{"compound": "interface of AlGaP (56.25% Al) with InAlP (75% In), strained to GaAs (001)", "method": "ML-HSE06+SOC", "remark": "this method failed a lab check", "band offset VBM(Al₀.₅₆₂₅Ga₀.₄₃₇₅P) − VBM(In₀.₇₅Al₀.₂₅P) [eV]": -0.10}
{"compound": "interface of CdSTe (25% Te) with AlGaAs (43.75% Al), strained to In₀.₄₉Ga₀.₅₁As (001)", "method": "ML-HSE06+SOC", "remark": "this method failed a lab check", "band offset VBM(CdS₀.₇₅Te₀.₂₅) − VBM(Al₀.₄₃₇₅Ga₀.₅₆₂₅As) [eV]": -0.56}
{"compound": "Al0.8125Ga0.1875As/Ge on Si0.5Ge0.5(001)", "method": "ML-HSE06+SOC", "remark": "this method failed a lab check", "band offset VBM(Al₀.₈₁₂₅Ga₀.₁₈₇₅As) − VBM(Ge) [eV]": -1.11}
{"compound": "interface of GaAsSb (56.25% Sb) with SiGe (53.125% Ge), strained to GaSb (001)", "method": "ML-HSE06+SOC", "remark": "this method failed a lab check", "band offset VBM(GaAs₀.₄₃₇₅Sb₀.₅₆₂₅) − VBM(Si₀.₄₆₈₇₅Ge₀.₅₃₁₂₅) [eV]": -0.08}
{"compound": "Si0.78125Ge0.21875/Si on Si0.0625Ge0.9375(001)", "method": "ML-HSE06+SOC", "remark": "this method failed a lab check", "band offset VBM(Si₀.₇₈₁₂₅Ge₀.₂₁₈₇₅) − VBM(Si) [eV]": 0.10}
{"compound": "interface of In₀.₇₅Al₀.₀₆₂₅Ga₀.₁₈₇₅As with Al₀.₆₂₅Ga₀.₃₇₅As₀.₆₂₅Sb₀.₃₇₅, strained to In₀.₂₅Al₀.₇₅As (001)", "method": "ML-HSE06+SOC", "remark": "this method failed a lab check", "band offset VBM(In₀.₇₅Al₀.₀₆₂₅Ga₀.₁₈₇₅As) − VBM(Al₀.₆₂₅Ga₀.₃₇₅As₀.₆₂₅Sb₀.₃₇₅) [eV]": -0.03}
{"compound": "interface of Ge with InAlAs (12.5% In), strained to AlAs (001)", "method": "ML-HSE06+SOC", "remark": "this method failed a lab check", "band offset VBM(Ge) − VBM(In₀.₁₂₅Al₀.₈₇₅As) [eV]": 1.07}
{"compound": "interface of AlAs with InGaAs (25% In), strained to InP (001)", "method": "ML-HSE06+SOC", "remark": "this method failed a lab check", "band offset VBM(AlAs) − VBM(In₀.₂₅Ga₀.₇₅As) [eV]": -0.50}
{"compound": "interface of InAlSb (37.5% In) with InPSb (43.75% Sb), strained to GaSb (001)", "method": "ML-HSE06+SOC", "remark": "this method failed a lab check", "band offset VBM(In₀.₃₇₅Al₀.₆₂₅Sb) − VBM(InP₀.₅₆₂₅Sb₀.₄₃₇₅) [eV]": 0.26}
{"compound": "interface of Si₀.₀₉₃₇₅Ge₀.₈₇₅Sn₀.₀₃₁₂₅ with Al₀.₉₃₇₅Ga₀.₀₆₂₅As₀.₉₃₇₅Sb₀.₀₆₂₅, strained to Ge (001)", "method": "ML-HSE06+SOC", "remark": "this method failed a lab check", "band offset VBM(Si₀.₀₉₃₇₅Ge₀.₈₇₅Sn₀.₀₃₁₂₅) − VBM(Al₀.₉₃₇₅Ga₀.₀₆₂₅As₀.₉₃₇₅Sb₀.₀₆₂₅) [eV]": 1.02}
{"compound": "interface of ZnSeTe (68.75% Te) with Al₀.₂₅Ga₀.₇₅As₀.₇₅P₀.₂₅, strained to GaAs (001)", "method": "ML-HSE06+SOC", "remark": "this method failed a lab check", "band offset VBM(ZnSe₀.₃₁₂₅Te₀.₆₈₇₅) − VBM(Al₀.₂₅Ga₀.₇₅As₀.₇₅P₀.₂₅) [eV]": 0.27}
{"compound": "interface of InGaAs (6.25% In) with AlAsSb (18.75% Sb), strained to GaAs (001)", "method": "ML-HSE06+SOC", "remark": "this method failed a lab check", "band offset VBM(In₀.₀₆₂₅Ga₀.₉₃₇₅As) − VBM(AlAs₀.₈₁₂₅Sb₀.₁₈₇₅) [eV]": 0.21}